Approximate values: calculated results with some random noise added.

With approximate DFT-r2SCAN, the migration barrier in all three dimensions for the Cl–vacancy pair moving on the O sublattice in yttrium aluminium garnet (Y3Al5O12) (Ia-3d, garnet, q = +1) (remark: At the highest saddle the closed shell isn't the lowest electronic state) is about 3.72 eV.
Entry for an O–P defect pair (O_N–P_N) in gallium mononitride (GaN): approximate DFT-HSE06 E_bind (neutral defects, isolated defects minus complex) = 0.3 eV.
For the partitioning energy (bulk Si0.75Ge0.25 minus bulk Si) for aluminum substituted for germanium or silicon at the interface of Si0.75Ge0.25 grown on Si(001) (1.69×10¹⁴ per cm²) (remark: the alloy is an ordered stand-in), the approximate DFT-HSE06 value is about -0.09 eV.
In approximate DFT-r2SCAN, the lowest energy found at a separation of 4.05 Å relative to the nearest-neighbor pair (charge state -4) associated with a C–Ca defect pair (C_O–Ca_Zr) in monoclinic zirconium(IV) oxide is -0.6 eV.
Estimated work of separation without relaxation for Cu3Au(111)/ML GeSe (approximate r2SCAN+rVV10): 0.82 J/m^2.
Within the approximate DFT-HSE06 approximation, the metastable triple acceptor level (3-/2-) below Ec for a vacancy on the Ti sublattice (V_Ti) in anatase (titanium(IV) oxide) takes the value about 1.5 eV.
The entry for a Mg–F defect pair (Mg_Si–F_i) in α-quartz silicon(IV) oxide (P3221) (remark: Mg_Si–F_i(0) can rearrange into a lower defect; Mg_Si–F_i can rearrange into a lower defect; the host may rearrange around Mg_Si(0); F_i can rearrange into a lower defect) records the approximate DFT-HSE06 E_bind (neutral defects, isolated defects minus complex) as 1.57 eV.
Within the approximate r2SCAN+rVV10 with HSE06 band edges approximation, the conduction-band offset (Sr2PdO3 minus BaCu4S3) for Immm Sr2PdO3(001) on Cmcm BaCu4S3(010) takes the value 1.1 eV.
In this work, the barrier height ΦBp for a NiRe gate electrode on a-ZrO2 (remark: a learned potential made the glass; doubtful) at the approximate r2SCAN with HSE06 band edges level is about 3.65 eV.
Within approximate r2SCAN+rVV10 with HSE06 band edges, the valence-band offset (SiSe2 minus PbZrO3) for Ibam SiSe2(010) on Pbam PbZrO3(001) comes to -1.08 eV.
